Surrogate-model predictions

crystal  method  work of separation (WoS) [J m⁻²]
I-42d CuAlS2(101) on Fm-3m SrO(100)  ML-estimated r2SCAN+rVV10  0.56